Estimated by a model fitted to DFT

Calculations on Ge on Zr's site next to interstitial N in monoclinic ZrO2 (space group P21/c) with ML-predicted HSE06 hybrid DFT yield a pair binding energy (Ge_Zr^0 + N_i^-1 -> (Ge_Zr–N_i)^-1, positive if bound) of 0.8 eV. With ML-predicted HSE06 hybrid DFT, we obtain for the Be-Sn pair (Be_Si–Sn_Si) in 4H-carborundum (space group P6_3mc, hexagonal) a pair binding energy (Be_Si^0 + Sn_Si^0 -> (Be_Si–Sn_Si)^0, positive if bound) of 0.22 eV. With estimated HSE06 hybrid DFT, we obtain for the Be-Sn pair (Be_Hf–Sn_Hf) in monoclinic hafnium(IV) oxide (space group P2_1/c, monoclinic) a pair binding energy (Be_Hf^-2 + Sn_Hf^0 -> (Be_Hf–Sn_Hf)^-2, positive if bound) of 0.24 eV. With ML-HSE06 hybrid DFT, we obtain for the Y-C pair (Y_Ga–C_i) in gallium(III) antimonide (remark: shallow levels aren't counted) a transition level (+2/0) above E_v of 0.01 eV. With estimated HSE06 hybrid DFT, we obtain for B on Si's site next to Be on Si's site in alpha-quartz SiO2 (space group P3221) a pair binding energy (Fermi energy at mid-gap, positive if bound) of -0.95 eV. Calculations on the Sb-Y pair (Sb_In–Y_In) in indium monophosphide with ML-HSE06 hybrid DFT yield a pair binding energy (Sb_In^+1 + Y_In^0 -> (Sb_In–Y_In)^+1, positive if bound) of 0.05 eV. With ML-estimated HSE06 hybrid DFT, we obtain for Al on Ge's site next to Co on Ge's site in diamond-cubic Ge (space group Fd-3m) a pair binding energy (Al_Ge^-1 + Co_Ge^0 + h⁺ -> (Al_Ge–Co_Ge)^0, positive if bound) of 0.25 eV. With ML-HSE06 hybrid DFT, we obtain for Si migration by the vacancy mechanism in ZnO (space group P63mc) (wurtzite, on O's site, paired with a vacancy of O, charge +2) a migration barrier of 1.86 eV. Calculations on S migration by the vacancy mechanism in Y3Al5O12 (space group Ia-3d) (garnet, on O's site, paired with a vacancy of O, charge +2) with ML-HSE06 hybrid DFT yield a migration barrier of 1.88 eV. Calculations on the As-B pair (As_N–B_Al) in aluminium nitride with ML-HSE06 hybrid DFT yield a pair binding energy (Fermi energy at the conduction band edge, positive if bound) of 1.19 eV. With surrogate HSE06 hybrid DFT, we obtain for the C-Ni pair (C_i–Ni_i) in elemental silicon a pair binding energy (C_i^0 + Ni_i^0 -> (C_i–Ni_i)^0, positive if bound) of 0.88 eV. Calculations on the C-Mg pair (C_B–Mg_B) in h-boron nitride with ML-HSE06 hybrid DFT (remark: shallow levels aren't counted) yield a donor level (+1/0) above E_v of 1.03 eV.